Estimates, from a fitted model

Columns: ML-estimated energy gap [eV]; ML-estimated melting temperature [kelvins]; ML-estimated Youngs modulus [gigapascals]; ML-estimated Hill shear modulus [GPa]
Ba₄.₇₅Cd₀.₂₅Ga₂Se₈ is 2.4 1500 51 19.9
Sn3Ga4 is 0.52 450 71 26.8
Sb₀.₅Ge₀.₅ is 0.63 720 59 23.7
Bi₁.₉Sb₀.₁YO₄Cl is 2.4 1400 96 37.7
LaLuTe₂Br₂ is 1.9 1400 38.5 14.9
CsGdO2 is 4.4 1900 101 38.6
BiMnSbO₅ is 2.1 1400 136 55
SmLiOSe is 3.4 1700 94 38.2
Al₀.₇₇In₀.₂₃As₀.₇₆Sb₀.₂₄ is 1.7 1400 86 35.0
Na₂ZnSi₂S₆ is 3.7 990 38.4 14.7
Be₃LiSn₂O₆ is 3.4 1300 96 39.0
Tl₀.₂₅As₀.₇₅ is 0.61 710 35.6 13.8
PbNbO(PO₄) is 3.3 1400 91 36.5
NaHfCuIO₇ is 2.4 1300 124 48.0
KPPbO₄ is 4.5 1100 53 21.6
Ca₅Y₁₄O₂₆ is 5.6 2500 173 69